Output of a DFT surrogate for materials that may not exist (not simulated directly)

We ran ML-r2SCAN meta-GGA on LaIr2Zn9 (space group I41/amd) and found that its transverse wave speed c_T is 2.2 km s⁻¹.
We ran ML-r2SCAN meta-GGA on tetragonal Mg₂Cu₂Sb (space group P4/mbm) and found that its transverse wave speed c_T is 2.3 km s⁻¹.
When Mg2GeS4 (space group P21/c) is calculated with ML-r2SCAN + spin-orbit coupling, the k-linear spin-splitting coefficient of the valence band is 0.000 eV Å.
We ran ML-r2SCAN+rVV10 on W(110) on MgTiO3(10−14) (ilmenite structure) and found that its film–substrate separation is 1.5 Å.
We ran ML-r2SCAN with HSE06 band edges on the titanium diboride/aluminum nitride (101̄0) metal-semiconductor junction (remark: this method failed a lab check) and found that its hole barrier height is 3.1 eV.
When orthorhombic YRu₂Ge₂ (space group C222) is calculated with ML-r2SCAN meta-GGA, the −ε_1/ε_2 at 633 nm is 0.0.
We ran ML-r2SCAN+U on Rb2NaMnO4 (space group Cmc21) and found that its average sound velocity is 2.3 km s⁻¹.
When rhombohedral NaGaSn₂Cl₆ (space group R3) is calculated with ML-r2SCAN + spin-orbit coupling, the magnitude of the conduction-band spin splitting is 125 meV.